Calculated results with some random noise added

Compound & System & Functional & Remark & Energy lowering upon pairing, B_Al(0) + B_Al(0) + 2 e⁻ → B_Al–B_Al(-2) [eV] \\
\hline
wurtzite AlN & B_Al-B_Al pair & approximate HSE06 & some electrons of B_Al–B_Al(-2) may be the host's own & 0.96 \\